Machine-learning estimates, not calculations

## Fm-3m Pb (111)/Fm-3m ScB12 (110) junction
ML-estimated r2SCAN+rVV10 results
work of separation W_sep: 1.8 J m-2

## Fm-3m NdTe (100)/R-3m SnSb2Te4 (0001) junction
ML-estimated r2SCAN+rVV10 results
remark: this method failed a lab check: work of separation
work of separation W_sep: 0.6 J m-2

## P6/mmm BaAg5(10-10) on I-42d CuGaTe2(103)
ML-estimated r2SCAN+rVV10 results
remark: this method failed a lab check: work of separation
work of separation W_sep: 1.4 J m-2

## Fm-3m Ac(111) on Cmcm LaRh(001)
ML-estimated r2SCAN+rVV10 results
work of separation W_sep: 2 J m-2

## P6/mmm LaGa2(10-12) on Fm-3m Rh2P(100)
ML-estimated r2SCAN+rVV10 results
work of separation W_sep: 3.7 J m-2

## C-terminated Ti3AlC (111) (antiperovskite type)–Ca (001) interface
ML-estimated r2SCAN+rVV10 results
remark: this method has passed no lab check, and failed one on pairs that react
work of separation W_sep: 2.3 J m-2

## F-43m ScNiSb (110)/P21/c SrBiO3 (010) junction
ML-estimated r2SCAN+rVV10 results
work of separation W_sep: 3 J m-2

## Fd-3m ZrMo2 (100)/F-43m ScNiSb (100) junction
ML-estimated r2SCAN+rVV10 results
remark: this method failed a lab check: work of separation
work of separation W_sep: 2.9 J m-2

## P63/mmc VP(10-10) on I4/mmm VNi3(001)
ML-estimated r2SCAN+rVV10 results
work of separation W_sep: 4.1 J m-2

## P-6m2 WC(10-11) on R-3m Ca2PI(0001)
ML-estimated r2SCAN+rVV10 results
remark: this method failed a lab check: work of separation
work of separation W_sep: 0.4 J m-2

## Fm-3m MnSe (100)/Cmcm CaSO4 (001) junction
ML-estimated r2SCAN+rVV10 results
work of separation W_sep: 0.4 J m-2

## I4/m Zr5Te4 (110)/Pnma TiSi (110) junction
ML-estimated r2SCAN+rVV10 results
work of separation W_sep: 1.3 J m-2

## Zr-terminated Zr2SnC (0001) (211 MAX type)–Ni (001) interface
ML-estimated r2SCAN+rVV10 results
remark: this method has passed no lab check, and failed one on pairs that react
work of separation W_sep: 4.9 J m-2

## Cmce LaOS (110)/Pnma GeS (100) junction
ML-estimated r2SCAN+rVV10 results
work of separation W_sep: 0.5 J m-2

## P63/m Nb3Te4 (10-10)/Im-3m Li (100) junction
ML-estimated r2SCAN+rVV10 results
work of separation W_sep: 1.4 J m-2

## Fm-3m Al (110)/Cmcm ScSi (010) junction
ML-estimated r2SCAN+rVV10 results
work of separation W_sep: 2.2 J m-2

## YF3 (111) (β-YF3 type)–Y (0001) interface
ML-estimated r2SCAN+rVV10 results
remark: this method failed a lab check: a work of adhesion's change between two substrates
work of separation W_sep: 1.2 J m-2

## Pbcn Mo2C (101)/P4/mbm YB4 (100) junction
ML-estimated r2SCAN+rVV10 results
work of separation W_sep: 3.8 J m-2

## Pnma Pt2Ge3 (100)/R3m NiS (11-20) junction
ML-estimated r2SCAN+rVV10 results
work of separation W_sep: 1.7 J m-2

## R-3m PdCoO2 (01-15)/Cmc21 Gd3GaO6 (110) junction
ML-estimated r2SCAN+rVV10 results
remark: this method failed a lab check: work of separation
work of separation W_sep: 2 J m-2

## Fm-3m Cu (110)/Fm-3m LaBi (100) junction
ML-estimated r2SCAN+rVV10 results
work of separation W_sep: 1.6 J m-2

## R-3m Bi2Te2Se(0001) on I41/a CaWO4(001)
ML-estimated r2SCAN+rVV10 results
work of separation W_sep: 0.3 J m-2

## Fm-3m ErSb (100)/Pmn21 WTe2 (001) junction
ML-estimated r2SCAN+rVV10 results
work of separation W_sep: 0.4 J m-2

## Im-3m W (110)/Pnma Ir2Si (001) junction
ML-estimated r2SCAN+rVV10 results
work of separation W_sep: 4.9 J m-2

## La(001) on TiO2(101) (anatase structure)
ML-estimated r2SCAN+rVV10 results
remark: this method failed a lab check: a work of adhesion's change between two substrates
work of separation W_sep: 2.1 J m-2

## P-421c Pd4S (100)/P42/mnm IrO2 (100) junction
ML-estimated r2SCAN+rVV10 results
work of separation W_sep: 2.3 J m-2

## P6/mmm YSi2(10-10) on P63/mmc Ti2GaC(0001)
ML-estimated r2SCAN+rVV10 results
work of separation W_sep: 3.6 J m-2

## Im-3m W (100)/F-43m GaAs (110) junction
ML-estimated r2SCAN+rVV10 results
remark: this method failed a lab check: work of separation
work of separation W_sep: 3 J m-2

## R-3c Al2O3(0001) on Pm-3m KMgF3(110)
ML-estimated r2SCAN+rVV10 results
work of separation W_sep: 1.3 J m-2

## Fm-3m VN (100)/Fd-3m Ge (100) junction
ML-estimated r2SCAN+rVV10 results
remark: this method failed a lab check: work of separation
work of separation W_sep: 1.5 J m-2

## P-3m1 MgBr2 (0001)/Fm-3m KI (110) junction
ML-estimated r2SCAN+rVV10 results
work of separation W_sep: 0.2 J m-2

## P6/mmm BaAg5 (11-21)/Cmcm HfSi2 (001) junction
ML-estimated r2SCAN+rVV10 results
work of separation W_sep: 1.8 J m-2